Machine-learning estimates, not calculations

Formula  Symmetry  Case  Theory  Remark  Result
α-Al2O3  -  1NN complex of a single C atom replacing O with Fe at a site normally held by Al  ML-estimated HSE06  shallow levels aren't counted  position of the +3/+2 level above the VBM 2.16 eV
HfO2  Pca21  C_O-Te_O complex  ML-HSE06  shallow levels aren't counted  transition level for +2/0 relative to the VBM 3.01 eV